Estimates, from a fitted model

# ML-estimated enthalpy of formation [eV per atom]; ML-estimated bulk modulus [gigapascals]; ML-estimated thermal conductivity [W/(m K)]; ML-estimated mean atomic volume [Å³]; ML-estimated elastic modulus E [gigapascals]
CaP6 -0.40 41 4.47 20.8 64
Ce0.9La0.1O1.97 (Fm-3m) -3.79 200 7.9 13.54 211
Bi2S2FBr -0.94 34 0.83 23.4 42.6
V2S2O3 -1.79 36 2.95 15.52 61
PPt3 -0.37 230 11.3 14.71 134
Sc5P3 -1.39 100 4.05 18.88 146
YPd -0.86 90 47.6 21.6 85
Cs2NaPrCl6 -2.49 20 0.66 32.2 26.5
Rb4C4 (Pmna) 0.00 17 2.02 29.5 17.2
LuBi4 -0.33 49 12.8 30.7 39.8
RbYMo2O6 -2.52 150 5.3 12.79 195
Ga6CO7 -1.93 120 6.6 13.42 137
Ho3Ga5Se12 (Ia-3d) -1.25 54 1.38 24.6 68
CeSi2O6 -3.31 90 5.7 13.26 127
GeSi3Pb3Cl22 -1.28 14 0.51 28.2 17.0
Si4S5 -0.62 22 4.01 22.7 40.4
WGe -0.01 230 13.3 15.15 294
Mn2Sc0.63Nb0.37 -0.23 120 10.5 14.63 179
GeB2Te4 -0.03 29 2.48 24.8 40.8
Sm3SiO6F -3.79 140 1.66 13.27 164
Sr2CBr2N2 -1.57 39 2.03 23.1 35.6
Cs2RbEuCl6 (Fm-3m) -2.38 16 0.92 36.8 19.5
Ce14Si19 (R-3c) -0.76 80 2.03 22.5 117
Bi8Zr9 -0.60 90 5.3 24.3 125
RhTe0.1Se1.82 -0.48 120 3.95 18.35 123
FeTe6O13 -1.17 53 1.67 14.29 65
Fe3Bi (Pm-3m) 0.15 90 10.1 15.21 115
Na9Ce2Cr3N11 -0.69 68 2.82 14.21 93
NaCO3 (Pnma) -1.63 32 1.97 11.94 38.7
K3SrI5 -1.79 13 0.88 43.8 16.5
NaPt -0.26 80 70 18.13 92
YSc2 -0.13 51 12.5 27.4 71